Estimates for ideal, clean interfaces

ML-estimated r2SCAN+rVV10 gives Co₂AlSi₂(112̄0) with a Nb₂Se(100) overlayer a work of separation of 2.42 J/m².

ML-estimated r2SCAN+rVV10 gives ZrB₂(0001) with a LaCu₂(101̄0) overlayer a work of separation of 4.64 J/m².

ML-estimated r2SCAN+rVV10 predicts that XeIF₇(001) with a TiIr₃(100) overlayer (remark: this method failed a lab check: work of separation) has a work of separation of 0.71 J/m².

ML-estimated r2SCAN+rVV10 predicts that I4/m Nb4N5(001) on Fm-3m Ir(111) has a work of separation of 3.06 J/m².

ML-estimated r2SCAN+rVV10 gives TbMg(100) with a Sn(101) overlayer a work of separation of 2.47 J/m².

ML-estimated r2SCAN+rVV10 predicts that Na₃OCl(110) with an Ar(100) overlayer has a work of separation of 0.15 J/m².

ML-estimated r2SCAN+rVV10 predicts that Fm-3m ThN(111) on P4/mmm FePd(101) has a work of separation of 3.46 J/m².

ML-estimated r2SCAN+rVV10 gives TmIn₃(100) with a hexagonal NbN(101̄2) overlayer a work of separation of 3.04 J/m².

ML-estimated r2SCAN+rVV10 predicts that Sm₂O₂Te(103) with a Sr₂NI(101̄4) overlayer has a work of separation of 0.92 J/m².

ML-estimated r2SCAN+rVV10 gives Hf₅Si₃(101̄0) with a hexagonal La(0001) overlayer a work of separation of 2.75 J/m².

ML-estimated r2SCAN+rVV10 gives Fm-3m Th(110) on Pnma SrZrO3(001) (remark: this method failed a lab check: work of separation) a work of separation of 1.61 J/m².

ML-estimated r2SCAN+rVV10 predicts that cubic SrZrO₃(100) with a ScNiSb(110) overlayer has a work of separation of 1.75 J/m².

ML-estimated r2SCAN+rVV10 gives BaZrO₃(110) with a Mo₂B(211) overlayer (remark: this method failed a lab check: work of separation) a work of separation of 1.83 J/m².

ML-estimated r2SCAN+rVV10 predicts that cubic CsPbBr₃(110) with an InGaO₃(0001) overlayer has a work of separation of 0.55 J/m².

ML-estimated r2SCAN+rVV10 gives I-4 Ti3Ge(101) on P63/mmc Ru(10-11) a work of separation of 5.11 J/m².

ML-estimated r2SCAN+rVV10 predicts that Pb₂ZrTiO₆(110) [perovskite (100)] with a NbFeSb(100) overlayer has a work of separation of 1.76 J/m².